Estimates, from a fitted model

For each compound: ML-estimated lattice constant c [Å]; ML-estimated volume per atom [Å³]; ML-estimated formation enthalpy per atom [eV per atom]
YbAgAs2 [P4/nmm, #129] = 9.23, 20.0, -0.70
Al0.01Ti0.99O2 [I4_1/amd, #141] = 8.99, 11.33, -3.25
La2Zn [P6_3/mmc, #194] = 10.28, 30.4, -0.21
Pr0.6Y0.4 [P6_3/mmc, #194] = 17.36, 33.9, -0.07
Al2Ag2Au2Se0.15S2.85Cl8 [P-62c, #190] = 11.38, 25.8, -0.85
YbFeRh5 [R-3m, #166] = 10.71, 15.06, -0.32
HfAu0.89Al1.11 [P-62m, #189] = 4.687, 17.85, -0.63
CdF6Mo [R-3] = 15.45, 15.05, -2.57